Rough figures, taken from calculations and perturbed at random.

The short answer is that the approximate r2SCAN+rVV10 interface separation energy for Fm-3m TaN(100) on Pnma NiSi(111) is about 3.11 J/m².
Within the approximate r2SCAN+rVV10 approximation, the separation work for a bilayer of AsTeO4(OH) takes the value 0.8 J/m².
The approximate r2SCAN+rVV10 number for the interface separation energy of orthorhombic GeAsSe (001) covered by tetragonal ZrO2 (001) is about 0.9 J/m².
Note that the approximate r2SCAN+rVV10 interface separation energy for orthorhombic CaNb2O4 (010) covered by tetragonal NbAs (101) (remark: this method failed a lab check: work of separation) is 1.6 J/m².
Checked the approximate r2SCAN+rVV10 interface separation energy for orthorhombic SrHfO3 (001) covered by monoclinic NbAs2 (001) (remark: this method failed a lab check: work of separation) and got 2.17 J/m².
Here the work of interfacial separation per unit area for Fe(110) on TaN(11−20) (ε-TaN structure) is given by approximate r2SCAN+rVV10 as 3.38 J/m².
Q: What is the approximate r2SCAN+rVV10 interface separation energy for half-Heusler LiAlSi (100) covered by trigonal BaSb2O6 (11-20)? A: 2.88 J/m².
For the work of interfacial separation per unit area for Pb (001) deposited on Pt-terminated PtCoO2 (0001) (remark: this method failed its lab check), the approximate r2SCAN+rVV10 value is 3.50 J/m².
In this work, the interface separation energy for tetragonal AlInAs2 (001) [zincblende (100)] covered by TaN (11-20) (P-62m) (remark: this method failed a lab check: work of separation) at the approximate r2SCAN+rVV10 level is 0.43 J/m².
The interface separation energy that approximate r2SCAN+rVV10 assigns to P63/mmc Ti2AlN(0001) on Im-3m Mo(111) is 4.92 J/m².
The entry for cubic Cu3TaSe4 (110) covered by zircon-type HfSiO4 (101) records the approximate r2SCAN+rVV10 interface separation energy as 1.0 J/m².
We consider Zn (0001) deposited on TiO2-terminated SrTiO3 (001) (remark: this method failed a lab check: a work of adhesion's change between two substrates), for which the approximate r2SCAN+rVV10 work of interfacial separation per unit area is about 0.12 J/m².
